# Machine-learning estimates for real and hypothetical materials

Crystal	Symmetry	Method	Plasma frequency [eV]
Ca8Ir2Pt8SbZr	Cmcm	ML-r2SCAN	2.64